# Neural-network predictions for possibly hypothetical materials (not first-principles results)

We ran ML-HSE06 + SOC on the junction between In0.1875Ga0.8125As0.6875Sb0.3125 and In0.1875Al0.8125As0.5Sb0.5 grown on GaSb(001) (remark: this method failed a lab check) and found that its valence-band offset (In0.1875Ga0.8125As0.6875Sb0.3125 minus In0.1875Al0.8125As0.5Sb0.5) is 0.39 eV.